Surrogate-model predictions

estimated r²SCAN+rVV10 gives a MoC(10-10)/YGe3(010) stack a W_sep of 3.85 J/m2. estimated r²SCAN+rVV10 predicts that R-3m MoB2(10-14) on I4/mcm Cr5B3(112) has a W_sep of 5.46 J/m2. estimated r²SCAN+rVV10 predicts that P6/mmm YCu5(0001) on I4/mcm KN3(001) (remark: this method failed a lab check: work of separation) has a W_sep of 0.59 J/m2. estimated r²SCAN+rVV10 predicts that a Pt2Si3(10-10)/AlP(100) stack (remark: this method failed a lab check: work of separation) has a W_sep of 2.1 J/m2. estimated r²SCAN+rVV10 predicts that a WN(0001)/V2AlC(0001) stack has a W_sep of 7.25 J/m2. estimated r²SCAN+rVV10 gives Cmcm CrB(111) on Pm-3m BaSnO3(110) (remark: this method failed a lab check: work of separation) a W_sep of 2.17 J/m2. estimated r²SCAN+rVV10 gives Zr-ended SrZrO3(101) (orthorhombic perovskite type) with a Rh(111) overlayer (remark: this method failed a lab check: a work of adhesion's change between two substrates) a W_sep of 1.61 J/m2. estimated r²SCAN+rVV10 predicts that NaCl(001) (rock salt type) with a Mo(110) overlayer (remark: this method failed a lab check: a work of adhesion's change between two substrates) has a W_sep of 0.46 J/m2. estimated r²SCAN+rVV10 predicts that a ScPt(111)/Zr5Al3C(0001) stack has a W_sep of 4.08 J/m2. estimated r²SCAN+rVV10 predicts that a Mo3Te4(10-11)/Ag2BaSnS4(001) stack (remark: this method failed a lab check: work of separation) has a W_sep of 0.61 J/m2. estimated r²SCAN+rVV10 gives P213 CoSi(100) on I4/mcm W2B(101) a W_sep of 4.75 J/m2. estimated r²SCAN+rVV10 predicts that P63/mmc Ti(0001) on Cmcm TaB(001) has a W_sep of 5.39 J/m2. estimated r²SCAN+rVV10 gives a Ni3Sn4(001)/V(100) stack a W_sep of 3.15 J/m2. estimated r²SCAN+rVV10 predicts that a Zr3AlN(021)/Cd(10-11) stack has a W_sep of 2.59 J/m2. estimated r²SCAN+rVV10 predicts that Cmcm Zr3AlN(021) on Fm-3m Co(110) has a W_sep of 4.28 J/m2. estimated r²SCAN+rVV10 gives a CuTe(001)/MoGe2(001) stack a W_sep of 1.08 J/m2. estimated r²SCAN+rVV10 predicts that a Co2AlSi2(0001)/Pd20Te7(11-20) stack has a W_sep of 2.85 J/m2. estimated r²SCAN+rVV10 predicts that a MgAu(110)/SrHg(110) stack has a W_sep of 1.49 J/m2. estimated r²SCAN+rVV10 gives NbSi2(11−21) (C40 type) with a CuPd(110) overlayer (remark: this method has passed no lab check, and failed one on pairs that react) a W_sep of 3.71 J/m2. estimated r²SCAN+rVV10 predicts that a V(100)/PdGa(100) stack has a W_sep of 3.51 J/m2. estimated r²SCAN+rVV10 predicts that P6/mmm ZrB2(0001) on Fm-3m Al(100) has a W_sep of 3.93 J/m2. estimated r²SCAN+rVV10 gives a SrAg5(10-10)/Al(110) stack a W_sep of 1.84 J/m2. estimated r²SCAN+rVV10 gives B-ended NbB2(0001) (aluminium diboride type) with a Ni(001) overlayer (remark: this method has passed no lab check, and failed one on pairs that react) a W_sep of 4.96 J/m2. estimated r²SCAN+rVV10 predicts that a V3Si(100)/WC(10-10) stack has a W_sep of 4.97 J/m2.